Machine-learning estimates for possibly hypothetical materials.

PoGe$_{7}$Pt$_{7}$S$_{23}$ [P6$_{1}$, No. 169], substitutional copper on the germanium site / ML-r2SCAN+rVV10 with HSE06 band edges (remark: further charges may be stable) / transition level above valence band (+1/0) 0.3 eV
BaTe [Fm$\bar{3}$m, No. 225], substitutional antimony on the tellurium site / ML-HSE06 hybrid DFT (remark: further charges may be stable) / transition level above valence band (+1/0) 0.3 eV
Cs$_{3}$IO$_{5}$ [Cmcm, No. 63], substitutional fluorine on the oxygen site / ML-HSE06 hybrid DFT (remark: further charges may be stable) / transition level above valence band (+1/0) 1.8 eV
Sr$_{24}$NbV$_{15}$O$_{64}$ [R3m, No. 160], substitutional manganese on the niobium site / ML-HSE06 hybrid DFT (remark: further charges may be stable) / transition level above valence band (+1/0) 0.5 eV
K2PdSi5S12 [C2/m], S on Si's site / ML-HSE06 hybrid DFT (remark: further charges may be stable) / transition level above valence band (+1/0) 0.6 eV
PdZrO$_{3}$ [P2$_{1}$, No. 4], oxygen vacancy defect / ML-DD-RSH-CAM (remark: further charges may be stable) / transition level above valence band (+1/0) 1.5 eV
MgCd2Se3 [Imm2], Cd on Se's site / ML-r2SCAN+rVV10 with HSE06 band edges (remark: further charges may be stable) / transition level above valence band (+1/0) 1.6 eV
MgAlIO6 [P42nm], O vacancy / ML-HSE06 hybrid DFT (remark: further charges may be stable) / transition level above valence band (+1/0) 1.4 eV
YAl3N4 [Cm], Rh on Y's site / ML-DD-RSH-CAM (remark: further charges may be stable) / transition level above valence band (+1/0) 1.7 eV
K$_{8}$Y$_{4}$Pt$_{4}$W$_{3}$S$_{21}$ [R3m, No. 160], sulfur on the potassium site / ML-r2SCAN with HSE06 band edges (remark: further charges may be stable) / transition level above valence band (+1/0) 0.5 eV
Sc$_{4}$La$_{2}$O$_{9}$ [P$\bar{3}$c1, No. 165], substitutional cerium on the lanthanum site / ML-DD-RSH-CAM (remark: further charges may be stable) / transition level above valence band (+1/0) 3.6 eV
GaTaO4 [C2/m], interstitial Ta / ML-r2SCAN with HSE06 band edges (remark: further charges may be stable) / transition level above valence band (+1/0) 4.5 eV
CdAl$_{2}$Se$_{4}$ [I$\bar{4}$, No. 82], selenium vacancy defect / ML-DD-RSH-CAM (remark: further charges may be stable) / transition level above valence band (+1/0) 1.7 eV
LiTa3O8 [C2/c], Ni on Li's site / ML-r2SCAN with HSE06 band edges (remark: further charges may be stable) / transition level above valence band (+1/0) 4.1 eV
AgPd$_{2}$F$_{6}$ [C2/m, No. 12], nickel interstitial / ML-r2SCAN with HSE06 band edges (remark: further charges may be stable) / transition level above valence band (+1/0) 1.2 eV
AcBiOTe2 [P4/nmm], Hf on Bi's site / ML-r2SCAN with HSE06 band edges (remark: further charges may be stable) / transition level above valence band (+1/0) 0.8 eV
Mg2CdZnSe4 [I-42m], La on Zn's site / ML-r2SCAN+rVV10 with HSE06 band edges (remark: further charges may be stable) / transition level above valence band (+1/0) 2.7 eV
Ba2Mg3F10 [C2/m], O on F's site / ML-r2SCAN with HSE06 band edges (remark: further charges may be stable) / transition level above valence band (+1/0) 1.8 eV
SnTa$_{2}$O$_{6}$ [C2/c, No. 15], substitutional magnesium on the tin site / ML-HSE06 hybrid DFT (remark: further charges may be stable) / transition level above valence band (+1/0) 0.4 eV
MgSc2S4 [P2/m], Ni on Sc's site / ML-HSE06 hybrid DFT (remark: further charges may be stable) / transition level above valence band (+1/0) 0.1 eV
Ag$_{2}$CdSnSeS$_{3}$ [Cm, No. 8], substitutional yttrium on the cadmium site / ML-DD-RSH-CAM (remark: further charges may be stable) / transition level above valence band (+1/0) 1.4 eV
LaCu2O2 [I41/amd], La on Cu's site / ML-HSE06 hybrid DFT (remark: further charges may be stable) / transition level above valence band (+1/0) 2.0 eV
CuGa2AsSe2 [I-4m2], Mn on Cu's site / ML-r2SCAN with HSE06 band edges (remark: further charges may be stable) / transition level above valence band (+1/0) 0.9 eV
HfO$_{2}$ [P2$_{1}$/c, No. 14], substitutional scandium on the hafnium site / ML-r2SCAN meta-GGA (remark: further charges may be stable) / transition level above valence band (+1/0) 0.4 eV